Im-3m Ta(110) on top of Cmcm Sr2Ta2O7(010) | ML-r2SCAN+rVV10 with HSE06 band edges (remark: this method failed a lab check) | E_c − E_F at the interface -0.1 eV
Fm-3m Ag(100) on F-43m SiC(110) | ML-r2SCAN+rVV10 with HSE06 band edges (remark: this method failed a lab check) | E_c − E_F at the interface 0.7 eV